These calculated values have been blurred a little, so none is exact

{"compound": "diamond cubic Si", "space_group": "Fd-3m", "system": "one C atom in an interstitial position in the first coordination shell of a single S atom replacing Si", "method": "approximate HSE06", "remark": "S_Si–C_i(0) can rearrange into a lower defect; S_Si–C_i(0) has rearranged away from the named sites; S_Si–C_i can rearrange into a lower defect", "location of ε(+1/0) above the valence band edge [eV]": 0.71}
{"compound": "bixbyite In2O3", "space_group": "Ia-3", "system": "single Mo atom replacing In in the first coordination shell of one N atom in place of a host O atom", "method": "approximate HSE06", "remark": "the host may rearrange around Mo_In–N_O(+4)", "+4/+2 level below the conduction band minimum [eV]": 2.56}
{"compound": "monoclinic HfO2", "space_group": "P21/c", "system": "W substituting for Hf with Sn on the Hf sublattice as its nearest neighbour", "method": "approximate HSE06", "reaction energy gain for Sn_Hf(-2) + W_Hf(0) → Sn_Hf–W_Hf(-2) [eV]": 0.38}
{"compound": "β-Ga2O3", "system": "substitutional germanium on the gallium sublattice paired with zinc on the gallium site", "method": "approximate HSE06", "binding energy for all-neutral constituents [eV]": 4.03}